Values estimated by a neural network for possibly hypothetical materials (not first-principles results)

We ran ML-r2SCAN+rVV10 on C₁₆H₃₄Cu₂N₈O₂PtS₄ [P-1] and found that its vibrational Helmholtz free energy at 100 K is 207.0 meV per atom.